Estimated by a model fitted to DFT

Formula	Theory	Remark	Work of separation W_sep [J/m^2]
hexagonal Sr (0001) grown on trigonal V₆C₅ (0001)	ML-estimated r²SCAN+rVV10	-	2.23
cubic Nb₃Pt (110) grown on B2 HoHg (110)	ML-estimated r²SCAN+rVV10	-	3.33
CoAl(110) on HfC(110) (rock salt structure)	ML-estimated r²SCAN+rVV10	this method has passed no lab check, and failed one on pairs that react	4.04
face-centered cubic Pb (111) grown on orthorhombic TiSi (110)	ML-estimated r²SCAN+rVV10	-	1.45
anti-ThCr2Si2-type Gd₂BiO₂ (101) grown on hexagonal Co (10-10)	ML-estimated r²SCAN+rVV10	-	2.09
P6/mmm NbAu2(11-20) on Fddd TiGe2(111)	ML-estimated r²SCAN+rVV10	-	2.62
Pm-3m ScRh3(110) on Pnma BaCO3(001)	ML-estimated r²SCAN+rVV10	this method failed a lab check: work of separation	1.26
Cmce CoGe2(201) on P63/mcm Sc5Si3(10-10)	ML-estimated r²SCAN+rVV10	-	2.91
zircon-type HfSiO₄ (100) grown on scheelite HfGeO₄ (112)	ML-estimated r²SCAN+rVV10	-	2.52
face-centered cubic Pd (111) grown on cubic LaNi₂ (111)	ML-estimated r²SCAN+rVV10	-	3.67
hexagonal TaB₂ (10-12) grown on cubic BP (100)	ML-estimated r²SCAN+rVV10	this method failed a lab check: work of separation	3.56
Mg (0001)/YTaO₄ (010)	ML-estimated r²SCAN+rVV10	this method failed a lab check: a work of adhesion's change between two substrates	0.66
tetragonal TaAs (103) grown on rhombohedral Pd₂₀Te₇ (11-20)	ML-estimated r²SCAN+rVV10	-	1.92
cubic SrTl (110) grown on tetragonal BaNb₄O₆ (100)	ML-estimated r²SCAN+rVV10	-	1.84
tetragonal TiSb₂ (110) grown on tetragonal YPO₄ (110)	ML-estimated r²SCAN+rVV10	this method failed a lab check: work of separation	1.2
Pmc21 ScAlN2(010) [wurtzite (10-10)] on Immm RbO(001)	ML-estimated r²SCAN+rVV10	-	0.33
P4/mbm Ta3B2(110) on I4/mcm TiSb2(101)	ML-estimated r²SCAN+rVV10	-	3.55
cubic NiMnSb (111) grown on orthorhombic PbO (100)	ML-estimated r²SCAN+rVV10	this method failed a lab check: work of separation	1.03
Pt (111)/NbB (010)	ML-estimated r²SCAN+rVV10	this method has passed no lab check, and failed one on pairs that react	5.46
tetragonal Zr₃GeO₈ (101) grown on hexagonal CaP (10-10)	ML-estimated r²SCAN+rVV10	-	1.88
RuAl(110) on V2C(110) (ζ-Fe2N structure)	ML-estimated r²SCAN+rVV10	this method has passed no lab check, and failed one on pairs that react	4.38
hexagonal ZrNi₃ (10-11) grown on cubic ScPt (110)	ML-estimated r²SCAN+rVV10	-	3.53
ζ-Fe2N-type V₂C (010) grown on α-CaF₂ (111)	ML-estimated r²SCAN+rVV10	this method failed a lab check: work of separation	1.27
cubic HoTl (100) grown on cubic V₃Si (110)	ML-estimated r²SCAN+rVV10	-	3.59
cubic Cu₃VS₄ (110) grown on orthorhombic LaFeO₃ (100)	ML-estimated r²SCAN+rVV10	-	1.01
Pb (001)/B-ended VB₂ (0001)	ML-estimated r²SCAN+rVV10	this method has passed no lab check, and failed one on pairs that react	1.55
tetragonal MnGa (001) grown on cubic MgSe (100)	ML-estimated r²SCAN+rVV10	this method failed a lab check: work of separation	1.38
trigonal BiPO₄ (10-10) grown on zircon TbVO₄ (100)	ML-estimated r²SCAN+rVV10	-	0.98
face-centered cubic Al (110) grown on B2 ThTe (110)	ML-estimated r²SCAN+rVV10	-	1.74
Rh(111) on Ta2C(0001) (anti-CdI2 structure)	ML-estimated r²SCAN+rVV10	this method has passed no lab check, and failed one on pairs that react	6.36
Fd-3m LiZn(110) on P-6m2 NbN(10-10)	ML-estimated r²SCAN+rVV10	-	2.06
cubic FeRh (100) grown on rhombohedral LaAlO₃ (10-14)	ML-estimated r²SCAN+rVV10	this method failed a lab check: work of separation	1.71